According to ML-r²SCAN+rVV10, Rh (111) on top of YTaO₄ (010) (remark: this method failed a lab check) has a work of separation of 0.92 J/m².
At the ML-r²SCAN+rVV10 level, Zn (0001) on top of ZrO2-terminated BaZrO₃ (001) (remark: this method failed a lab check) shows a work of separation of 0.78 J/m².
According to ML-r²SCAN+rVV10, NiAl (110) on top of Ti-terminated Ti₂SnC (0001) (remark: this method failed a lab check) has a work of separation of 4.16 J/m².
At the ML-r²SCAN+rVV10 level, Pd (001) on top of WB (112) (remark: this method failed a lab check) shows a work of separation of 4.28 J/m².
At the ML-r²SCAN+rVV10 level, Co(0001) on Nb-ended Nb2AlC(0001) (211 MAX structure) (remark: this method failed a lab check) shows a work of separation of 5.12 J/m².
According to ML-r²SCAN+rVV10, Ca(001) on AlF3(11−20) (rhombohedral trifluoride structure) (remark: this method failed a lab check) has a work of separation of 1.09 J/m².
According to ML-r²SCAN+rVV10, Pt(111) on B2O3(01−11) (trigonal boria structure) (remark: this method failed a lab check) has a work of separation of 0.41 J/m².
At the ML-r²SCAN+rVV10 level, Zr (0001) on top of ZnO (10−10) (remark: this method failed a lab check) shows a work of separation of 3.05 J/m².
According to ML-r²SCAN+rVV10, Pb (001) on top of Ca-terminated CaTiO₃ (010) (remark: this method failed a lab check) has a work of separation of 0.47 J/m².
At the ML-r²SCAN+rVV10 level, Os (0001) on top of Mo-terminated Mo₃Si (001) (remark: this method failed a lab check) shows a work of separation of 4.64 J/m².
According to ML-r²SCAN+rVV10, Ru (0001) on top of Ga-terminated Ti₂GaC (0001) (remark: this method failed a lab check) has a work of separation of 4.38 J/m².
According to ML-r²SCAN+rVV10, Be (0001) on top of Al-terminated Ti₂AlC (0001) (remark: this method failed a lab check) has a work of separation of 2.69 J/m².
At the ML-r²SCAN+rVV10 level, Cr (110) on top of CoSi (110) (remark: this method failed a lab check) shows a work of separation of 3.96 J/m².
According to ML-r²SCAN+rVV10, Ca (111) on top of HfC (001) (remark: this method failed a lab check) has a work of separation of 1.58 J/m².
At the ML-r²SCAN+rVV10 level, Al₃Sc (111) on top of Nb₂C (01−12) (remark: this method failed a lab check) shows a work of separation of 3.12 J/m².
According to ML-r²SCAN+rVV10, Pt(111) on NbB(010) (CrB structure) (remark: this method failed a lab check) has a work of separation of 5.31 J/m².
At the ML-r²SCAN+rVV10 level, Ta (110) on top of Ti-terminated Ti₂GaC (0001) (remark: this method failed a lab check) shows a work of separation of 4.93 J/m².
At the ML-r²SCAN+rVV10 level, Re(0001) on YOF(0001) (rhombohedral oxyfluoride structure) (remark: this method failed a lab check) shows a work of separation of 0.56 J/m².
According to ML-r²SCAN+rVV10, Pd(001) on TiO2(101) (anatase structure) (remark: this method failed a lab check) has a work of separation of 1.07 J/m².
At the ML-r²SCAN+rVV10 level, Sb (0001) on top of Ti₂N (111) (remark: this method failed a lab check) shows a work of separation of 1.31 J/m².
According to ML-r²SCAN+rVV10, Rh (001) on top of C-terminated W₂C (110) (remark: this method failed a lab check) has a work of separation of 4.30 J/m².
At the ML-r²SCAN+rVV10 level, Ni(111) on NiSi(210) (MnP structure) (remark: this method failed a lab check) shows a work of separation of 3.78 J/m².
At the ML-r²SCAN+rVV10 level, Co (0001) on top of Zr-terminated SrZrO₃ (101) (remark: this method failed a lab check) shows a work of separation of 1.51 J/m².
According to ML-r²SCAN+rVV10, Bi (0001) on top of Sr-terminated SrZrO₃ (010) (remark: this method failed a lab check) has a work of separation of 0.35 J/m².
At the ML-r²SCAN+rVV10 level, RuAl (110) on top of quartz-type SiO₂ (0001) (remark: this method failed a lab check) shows a work of separation of 0.31 J/m².
At the ML-r²SCAN+rVV10 level, Pd (001) on top of Ta-terminated Ta₂N (0001) (remark: this method failed a lab check) shows a work of separation of 5.81 J/m².
At the ML-r²SCAN+rVV10 level, Au (111) on top of C49-type TiSi₂ (010) (remark: this method failed a lab check) shows a work of separation of 2.59 J/m².
At the ML-r²SCAN+rVV10 level, Au (001) on top of Ti-terminated CaTiO₃ (010) (remark: this method failed a lab check) shows a work of separation of 0.89 J/m².
According to ML-r²SCAN+rVV10, Re(0001) on WSi2(110) (molybdenum disilicide structure) (remark: this method failed a lab check) has a work of separation of 5.10 J/m².
According to ML-r²SCAN+rVV10, Ru (0001) on top of B-terminated MgB₂ (0001) (remark: this method failed a lab check) has a work of separation of 5.73 J/m².
According to ML-r²SCAN+rVV10, Cd (0001) on top of ZnGa₂O₄ (001) (remark: this method failed a lab check) has a work of separation of 0.76 J/m².
At the ML-r²SCAN+rVV10 level, Ir (111) on top of RuSi (110) (remark: this method failed a lab check) shows a work of separation of 4.57 J/m².